Estimates for ideal, clean interfaces

ML-estimated r2SCAN+rVV10 gives a film of Sr(111) on LaAlO3(10−10) (remark: this method failed a lab check: a work of adhesion's change between two substrates) a work of separation (WoS) of 0.94 J m-2.